At the ML-DFT-PBEsol level, hexagonal Hf$_5$Sb$_3$S (P6$_3$/mcm, No. 193) shows an elastic modulus (E) of 149 GPa.
According to ML-DFT-HSE06, the (110) orthorhombic SrCaZnAsP surface (Cmc2$_1$, No. 36) (from the bulk band edges) has a conduction band minimum below the vacuum level of 2.0 eV.
According to ML-DFT-r2SCAN, rhombohedral FeSi$_6$Ni$_5$Ge$_3$Pt (R$\bar{3}$m, No. 166) has a ħω_p (intraband, unscreened) of 4.1 eV.
At the ML-DFT-r2SCAN level, tetragonal AuNi$_2$Si$_2$ (I4/mmm, No. 139) shows an elastic stiffness constant C$_{11}$ of 225 GPa.
According to ML-DFT-r2SCAN, ScInPd6 (P4/mmm) has an elastic stiffness constant C$_{13}$ of 144 GPa.
According to ML-DFT-r2SCAN, monoclinic Cu$_3$Ag (P2$_1$/m, No. 11) has an elastic stiffness constant C$_{66}$ of 52 GPa.
According to ML-DFT-r2SCAN, rhombohedral LaAu$_6$Ge$_3$ (R3, No. 146) has a luminous transmittance of a 10 nm thick film of 20 %.
At the ML-DFT-r2SCAN level, Ba2LaSi3Pd2Au2 (P-1) shows a DOS at the Fermi level of 0.48 per eV per atom.